Machine-learning estimates, not calculations

estimated HSE06 run on 4H-SiC, Te on C's site next to Ti on Si's site finished: pair binding energy at total charge -1 = 1.14 eV
ML-predicted HSE06 run on InGaZnO4 in P2/m, first-neighbour pair formed by a single Sn atom replacing Ga and Be on the Zn sublattice, an ordered alloy finished: Fermi-level-dependent binding energy at mid-gap = 0.11 eV
estimated r2SCAN run on La2O3 in P-3m1, Re atom at an interstitial site in charge state +2, hexagonal finished: migration barrier = 1.68 eV
surrogate HSE06 run on hexagonal GaN, extra, interstitial Cl atom beside substitutional Sn on the Ga sublattice (remark: shallow levels aren't counted) finished: transition level above valence band (+1/0) = 1.95 eV
ML-estimated HSE06 run on diamond cubic Si in Fd-3m, V_Si vacancy beside an Al_Si substitution (remark: shallow levels aren't counted) finished: transition level above valence band (+1/0) = 0.21 eV
ML-predicted r2SCAN run on InP in F-43m, Al migration by the interstitial mechanism, zinc-blende, charge +1 finished: migration barrier = 1.25 eV
ML-predicted HSE06 run on antiferrodistortive SrTiO3, one W atom in place of a host Sr atom in the first coordination shell of Zn substituting for Sr finished: binding energy (positive if they attract) (W_Sr(+4) + Zn_Sr(0) → W_Sr–Zn_Sr(+4)) = 0.45 eV
surrogate HSE06 run on cubic GaAs, substitutional Cl on the As site in the first coordination shell of Be on the Ga sublattice finished: energy lowering upon pairing, Be_Ga(-1) + Cl_As(+2) → Be_Ga–Cl_As(+1) = 0.89 eV
surrogate HSE06 run on C in Fd-3m, single H interstitial paired with the Cr-on-C substitution at nearest-neighbour distance finished: charge-neutral pair binding energy = 1.46 eV
ML-estimated HSE06 run on wurtzite AlN in P63mc, P on N's site next to interstitial Cr (remark: shallow levels aren't counted) finished: location of ε(+3/+2) above the valence band edge = 0.62 eV
estimated HSE06 run on h-BN in P63/mmc, B_N-Sr_B complex finished: binding energy at E_F = the valence band's top = 4.45 eV
ML-HSE06 run on rutile TiO2, La_Ti-O_i complex finished: binding energy associated with La_Ti(-1) + O_i(-2) → La_Ti–O_i(-3) = 0.29 eV